crystal	functional	remark	Ec − EF at the interface [eV]
MoNi3 on a Ga2AsP(001) substrate	ML-r2SCAN with HSE06 band edges	this method failed a lab check	1.13